hexagonal BN(0001) covered by tetragonal CaHCl(001); ML-r2SCAN+rVV10 with HSE06 band edges; valence offset (film less substrate) -0.60 eV
Th5Cr3Cu21Ir4 (space group Pnma); ML-r2SCAN meta-GGA; plasma frequency 1.95 eV
RbCoInF6 (space group C2/c); ML-r2SCAN meta-GGA (remark: without LO-TO splitting); highest zone-center phonon 494 cm-1
ordered Cd0.5Zn0.5S (space group P-4m2), In substituting for Cd; ML-HSE06 hybrid DFT (remark: further charges may be stable); transition level above valence band (+1/0) 2.54 eV
Fe47W33Ta10B10 glass; ML-r2SCAN meta-GGA (remark: a learned potential made the glass; the modulus is about 15% above a fully relaxed glass's); Young's modulus 181 GPa
Ra3Ce2O7 (space group I4/mmm), at 300 K; ML-r2SCAN meta-GGA; isotopically pure lattice thermal conductivity 2.03 W/(m K)
amorphous Al0.71B0.16Si0.13O0.348N0.811; ML-r2SCAN+rVV10 (remark: a learned potential made the glass); density 3.00 g/cm³
InS (space group C2/m), In vacancy, in the growth environment that most promotes this defect; ML-r2SCAN+rVV10 with HSE06 band edges (remark: further charges may be stable); formation energy with Fermi level in mid gap 2.49 eV
Mg2In2S5 (space group P-3m1), (10-11) surface; ML-r2SCAN meta-GGA; ionization potential 5.94 eV
LaPd2Sr(001) (space group Pmma); ML-RPBE; adsorption energy of C by RPBE 3.57 eV
FrLiRh2S4O16 (space group P-1); ML-HSE06 hybrid DFT; electronic permittivity 3.00
HgCdS (Hg fraction 0.375)/In0.6875Ga0.3125As0.9375Sb0.0625, (001) orientation, at the in-plane lattice constant of InP; ML-HSE06 + spin-orbit coupling (remark: this method failed a lab check); hole barrier from the first layer into the second -1.11 eV
Cu (space group Fm-3m), dilute Sn solute; ML-r2SCAN meta-GGA; heat of solution from its element 0.53 eV
IrTiO4 (space group Pmm2); ML-HSEsol; formation energy -2.01 eV/atom
HfSnSe4 (space group Pmc21); ML-PBE0; formation energy -0.92 eV/atom
LiInGe2O6 (space group Pbca); ML-HSE06 hybrid DFT; predicted band gap 4.50 eV
Dy3GaO6 (space group Cmc21), temperature: 300; ML-r2SCAN meta-GGA; mean lattice thermal conductivity with one isotope of each element at 300 K by the Boltzmann equation in r2SCAN 5.9 W/(m K)
Sr4Bi2TePtO12 (space group P-42m); ML-r2SCAN meta-GGA; bulk modulus 125 GPa
SrSnSe3 (space group Pnma), Se vacancy; ML-HSE06 hybrid DFT (remark: further charges may be stable); transition level above valence band (+1/0) 0.71 eV
Sr3Ca12Zr (space group P4/mmm); ML-r2SCAN meta-GGA; predicted band gap 0.00 eV
Ni8Al2P (space group Immm), one aluminum and one nickel atom with their lattice sites swapped, charge: 0; ML-r2SCAN meta-GGA; energy to exchange two nearby atoms 0.81 eV
Ga4S3Se (space group Pbcm); ML-r2SCAN+rVV10; bulk modulus 32.3 GPa
amorphous 37.8SiO2-32.2GeO2-11.1B2O3-18.9ZrO2 (mol%); ML-r2SCAN+rVV10 (remark: a learned potential made the glass); density 3.10 g/cm³
Bi8NiGe7Se20 (space group P3m1), at 300 K; ML-r2SCAN+rVV10; isotopically pure lattice thermal conductivity 1.17 W/(m K)
LaYO3/La0.5Bi0.5ScO3 on LaInO3(001); an ML model of a dielectric-dependent hybrid + spin-orbit coupling (remark: this method failed a lab check); hole barrier from the first layer into the second -0.64 eV
AgHg2GaS4 (space group I-42m), Au substituting for Hg, in the growth environment that most promotes this defect; ML-r2SCAN with HSE06 band edges (remark: further charges may be stable); formation energy with Fermi level in mid gap 0.71 eV
F-43m ZnSe(110) on Pbca HfO2(001), fit 2; ML-r2SCAN+rVV10 with HSE06 band edges; valence offset (film less substrate) 2.89 eV
Al8FeCuSn3Pd3 (space group C2); ML-r2SCAN meta-GGA; predicted band gap 0.00 eV
In(101) on ThO2(110) (fluorite structure); ML-r2SCAN+rVV10 with HSE06 band edges; electron barrier 2.46 eV
In0.0625Ga0.9375As0.5P0.5/AlAs0.9375Sb0.0625 on GaAs(001); ML-HSE06 + spin-orbit coupling (remark: this method failed a lab check); electron barrier from the first layer into the second -0.14 eV
KAsO3(021) (space group P21/c), from the bulk band edges; ML-r2SCAN meta-GGA; ionization potential 6.91 eV
GaAs0.25P0.75/Al0.1875Ga0.8125As on Ge(110); ML-HSE06 + spin-orbit coupling (remark: this method failed a lab check); hole barrier from the first layer into the second -0.14 eV